Machine-learning estimates, not calculations

[ML-r2SCAN+rVV10] P-3m1 MgO2H2(0001) on P-3m1 Rb2PtC2(11-20): interfacial work of separation = 0.46 J/m²
[ML-r2SCAN+rVV10] Pm3̄m SrHg(110) on a P4/nmm NdOCl(001) substrate (remark: this method failed a lab check: work of separation): interfacial work of separation = 0.51 J/m²
[ML-r2SCAN+rVV10] P6̄m2 WN(101̄2) on a Cmcm CaAg(001) substrate: interfacial work of separation = 2.42 J/m²
[ML-r2SCAN+rVV10] R3̄m HgIn(011̄2) on a C2/c Cu₆Sn₅(100) substrate: interfacial work of separation = 1.36 J/m²
[ML-r2SCAN+rVV10] Cmmm Nb₅B₆(010) on a C2 Ni₅Ge₃(100) substrate: interfacial work of separation = 4.93 J/m²
[ML-r2SCAN+rVV10] P3̄m1 SrMg₂Sb₂(0001) on a R3̄c GaF₃(112̄0) substrate: interfacial work of separation = 0.95 J/m²
[ML-r2SCAN+rVV10] Fd3̄m YIr₂(110) on a Pm3̄m MgPd(100) substrate: interfacial work of separation = 3.4 J/m²
[ML-r2SCAN+rVV10] I4/mcm CoSn₂(110) on a P6₃/mmc LiO(0001) substrate (remark: this method failed a lab check: work of separation): interfacial work of separation = 1.81 J/m²
[ML-r2SCAN+rVV10] Tl(0001) on TiSi2(111) (C54 structure) (remark: this method has passed no lab check, and failed one on pairs that react): interfacial work of separation = 1.02 J/m²
[ML-r2SCAN+rVV10] I4/mmm Y₂BiO₂(001) on a P6/mmm NbAu₂(112̄0) substrate: interfacial work of separation = 3.09 J/m²
[ML-r2SCAN+rVV10] Ce(001) on a Ti₂N(101) substrate (remark: this method has passed no lab check, and failed one on pairs that react): interfacial work of separation = 2.8 J/m²
[ML-r2SCAN+rVV10] Fm3̄m NbN(100) on a P6₃/mcm Hf₅Ge₃(101̄0) substrate: interfacial work of separation = 3.37 J/m²